ML-r²SCAN+rVV10 predicts that AsBr3O4Sn3 (R3m) has a valence-band hole effective mass of 3.04 m_0. ML-r²SCAN+rVV10 gives P2Rb2S7Y (C2) a valence-band hole effective mass of 2.14 m_0. ML-r²SCAN+rVV10 predicts that C8H11HfO2Se (P-1) has a valence-band hole effective mass of 6.4 m_0. ML-r²SCAN+rVV10 gives Cl2F2Pt (Cmmm) a valence-band hole effective mass of 1.57 m_0. ML-r²SCAN+U predicts that F4Mo3O10Te (P41) has a valence-band hole effective mass of 6.0 m_0. ML-r2SCAN gives Li3Mg3AlP4 (F-43m) a valence-band hole effective mass of 0.80 m_0. ML-r2SCAN predicts that Y3SbO7 (Cmcm) has a valence-band hole effective mass of 1.54 m_0. ML-r2SCAN predicts that Mn10Te4Se6S25 (I-42m) has a valence-band hole effective mass of 3.4 m_0. ML-r²SCAN+rVV10 gives Cs2ThTe3 (C2/m) a valence-band hole effective mass of 1.81 m_0. ML-r2SCAN gives P4Rb2SiZn3 (C222) a valence-band hole effective mass of 0.69 m_0. ML-r²SCAN+rVV10 gives NaPaSe2O (Cmcm) a valence-band hole effective mass of 0.92 m_0. ML-r²SCAN+U gives As4Fe2Mn2O16Zn (Pm) a valence-band hole effective mass of 5.0 m_0. ML-r²SCAN+rVV10 gives Al2GaInO6 (P-1) a valence-band hole effective mass of 3.6 m_0. ML-r2SCAN gives F48Ge7Sn8V (Fmmm) a valence-band hole effective mass of 37 m_0. ML-r2SCAN gives CdCsF2I (Cmcm) a valence-band hole effective mass of 1.73 m_0. ML-r2SCAN predicts that rubidium dihydrogen phosphate (I-42d) has a valence-band hole effective mass of 14.1 m_0. ML-r²SCAN+rVV10 gives Ce3DyY2Tl6Se12 (P64) a valence-band hole effective mass of 12.0 m_0. ML-r²SCAN+U+rVV10 predicts that Cl13MnW3Zn (P63/mcm) has a valence-band hole effective mass of 6.8 m_0. ML-r²SCAN+rVV10 predicts that In3GaO6 (Immm) has a valence-band hole effective mass of 2.62 m_0. ML-r²SCAN+rVV10 gives C11H17Cl2BN4OS (P-1) a valence-band hole effective mass of 10.7 m_0. ML-r²SCAN+U predicts that CrO8W3 (Cm) has a valence-band hole effective mass of 2.58 m_0. ML-r²SCAN+rVV10 gives GaO10Sn4Tl3 (Pca21) a valence-band hole effective mass of 1.48 m_0. ML-r2SCAN predicts that As3In2Na2O14V (R-3) has a valence-band hole effective mass of 6.3 m_0. ML-r2SCAN predicts that Al20CrO48Y11 (F222) has a valence-band hole effective mass of 18.9 m_0. ML-r²SCAN+rVV10 gives BrCl3CuRb2 (Aea2) a valence-band hole effective mass of 2.42 m_0. ML-r²SCAN+rVV10 predicts that C12H32Cl2PdN4O8 (P-1) has a valence-band hole effective mass of 28.4 m_0. ML-HSE06 with spin-orbit coupling where it matters, averaged at 300 K, over all directions predicts that Bi5Ga5K2Se16 (P-43n) has a ⟨mh*⟩ (HSE06) of 3.09 m_0. ML-r²SCAN+rVV10 gives CGaGeO6 (P-1) a valence-band hole effective mass of 8.1 m_0. ML-r2SCAN gives CaO6SbTa (P-31c) a valence-band hole effective mass of 6.1 m_0. ML-r²SCAN+U predicts that Ba6Co7F26 (C2) has a valence-band hole effective mass of 46 m_0. ML-r²SCAN+U gives Cr3FeMn2O8 (R-3m) a valence-band hole effective mass of 4.5 m_0. ML-r²SCAN+U gives Ca6Mn7O24SnSr2 (P1) a valence-band hole effective mass of 2.23 m_0.